Estimates for ideal, clean interfaces

## Ru(0001) on NiGe(111) (MnP structure)
ML-predicted r2SCAN+rVV10 results
remark: this method has passed no lab check, and failed one on pairs that react
interfacial work of separation: 3.89 J/m^2

## orthorhombic P(010) on a Nowotny–Juza LiZnN(100) substrate
ML-predicted r2SCAN+rVV10 results
interfacial work of separation: 0.71 J/m^2

## monoclinic CuAl(11-2) on a tetragonal TaMoN(001) substrate
ML-predicted r2SCAN+rVV10 results
interfacial work of separation: 1.49 J/m^2

## CrSi2-type TaGe2(10-11) on a CsCl-type HoRh(110) substrate
ML-predicted r2SCAN+rVV10 results
interfacial work of separation: 2.96 J/m^2

## β-Li3Sb(110) on a tetragonal AlInP2(112) [zincblende (110)] substrate
ML-predicted r2SCAN+rVV10 results
interfacial work of separation: 0.95 J/m^2

## hexagonal Zr5Ge3(0001) on a cubic GeTe(111) substrate
ML-predicted r2SCAN+rVV10 results
remark: this method failed a lab check: work of separation
interfacial work of separation: 2.41 J/m^2

## trigonal GaPO4(0001) on a trigonal SrGeTeO6(0001) substrate
ML-predicted r2SCAN+rVV10 results
interfacial work of separation: 2 J/m^2

## CsCl-type HoRh(110) on a B2 LiTl(111) substrate
ML-predicted r2SCAN+rVV10 results
interfacial work of separation: 1.78 J/m^2